At the ML-r2SCAN level, a PdSn contact on GaN (10-10) shows a γ_int of 1.73 J/m².

According to ML-r2SCAN, Cu2N3V (space group Cmc21) has an optical dielectric constant of 13.7.

At the ML-r2SCAN level, Zr3Nb on amorphous SiO2 (remark: a learned potential made the glass) shows a work per unit area to separate the interface without relaxation of 3.11 J/m².

At the ML-r2SCAN on a learned potential's paths level, Mg migration by the vacancy mechanism in MgCO3 (space group R-3) (charge: 2, path: the easiest) shows an activation energy for migration of 1.50 eV.